README: all listed values are machine-learned estimates of what the stated method would give and should not be cited as calculations or measurements. Some random noise has been added.

Going by ML-predicted r2SCAN+rVV10, the relaxed work of separation for calcium(001)/WC-terminated ditungsten carbide (110) with 1.88 ML of Al between film and substrate (remark: this method has passed no lab check, and failed one on pairs that react) should be about 2.1 J m-2.
The short answer is that the ML-predicted r2SCAN dopant segregation energy for the Nb3Ir/silicon(111) heterointerface hosting the Co_i defect (remark: an idealized interface) is about -1.8 eV.
We consider a Cu_i-Si_Ti pair in tetragonal SrTiO3 (I4/mcm), for which the ML-predicted HSE06 binding energy (positive if they attract) (between neutral defects) is 0.3 eV.
The ML-predicted r2SCAN+rVV10 result for the impurity-modified work of separation of an overlayer of nickel monoaluminide (110) on magnesium fluoride (110) with 5.1 O atoms per square nanometre at the buried interface (remark: this method failed a lab check: a work of adhesion's change between two substrates) is about 0.6 J m-2.
Note that the ML-predicted r2SCAN relaxed separation work for titanium nitride (001) on titanium monosilicide (210) with N impurities at 1.1e15 cm⁻² between them (remark: not checked against measurements) is about 0.29 J m-2.
In ML-predicted r2SCAN+rVV10, the work of adhesion (energy per area to part the interface into relaxed surfaces, leaving the impurity where the energy is lower) associated with an overlayer of antimony(0001) on Zr-terminated zirconium diboride (0001) with 11.5 atoms/nm² of F at the buried interface (remark: this method has passed no lab check, and failed one on pairs that react) is about 0.5 J m-2.
As for the V(Cd)-Sb(Cd) complex in cubic CdTe, the complex binding energy (neutral pair from neutral constituents, positive = bound) with ML-predicted HSE06 comes out at 1.75 eV.
The table lists the ML-predicted HSE06 pairing energy for neutral defects (isolated defects minus complex) for a Pt–S defect pair (Pt_Si–S_Si) in Si-I as 2.12 eV.
Question: For the nearest-neighbour configuration of Ca substituting for Mo and the O_Se substitutional defect in 1L-MoSe2, what is the neutral-pair binding energy in ML-predicted HSE06? Answer: 0.9 eV.
Applied to W at an interstitial site at the plane of contact between thallium and silicon(100) (remark: an idealized interface), ML-predicted r2SCAN gives the best-site segregation energy as -1.4 eV.
Evaluating the relaxed work of separation (cost per unit area of detaching the film, with the impurity on the more favourable face) for the tungsten(110)/TaN-terminated tungsten carbide-structured tantalum nitride (10-11) interface with 2.2e14 atoms/cm² of Cl (remark: not checked against measurements) with ML-predicted r2SCAN gives 1.8 J m-2.
Modelling the O–F complex (O_Ge–F_i) in zincblende SiGe (an ordered alloy) with ML-predicted HSE06, one finds that the binding energy (positive if they attract) (between neutral defects) is 2.6 eV.
The ML-predicted HSE06 result for the stepwise interstitial binding energy of a dopant-vacancy complex of composition CV in diamond-cubic germanium with an interstitial Zn atom attached (remark: all defects neutral) is about 5.0 eV.
Based on ML-predicted HSE06, the pair binding energy (isolated defects minus complex) for neutral pair from neutral constituents for the Pt_In–Bi_In complex in cubic diindium trioxide is estimated at 0.3 eV.
The ML-predicted HSE06 total binding energy for a dopant-vacancy complex of composition S2C2V in diamond cubic Si (Fd-3m) (remark: all defects neutral) is 7.0 eV.
The relaxed separation energy per unit area that ML-predicted r2SCAN+rVV10 assigns to platinum(001) bonded to C54-structured titanium disilicide (001) with B impurities at 1.3e15 cm⁻² in between (remark: this method has passed no lab check, and failed one on pairs that react) is 2.9 J m-2.
The short answer is that the ML-predicted HSE06 binding energy (positive if they attract) (between neutral defects) for the Br<sub>O</sub>-Fe<sub>i</sub> complex in anatase titania (I4<sub>1</sub>/amd, no. 141) is -0.43 eV.
The ML-predicted r2SCAN value of the dopant segregation energy (best interface site relative to the semiconductor interior, negative if the interface is preferred) for Ir2Si on silicon(110) with As occupying one Si site at the interface (remark: an idealized interface) is -0.7 eV.
